Estimates for ideal, clean interfaces

Task: estimate the ML-estimated r2SCAN+rVV10 result for monoclinic NbSb2 (20-1) on tetragonal TiGa3 (101).
Answer: separation work 2.1 J m⁻²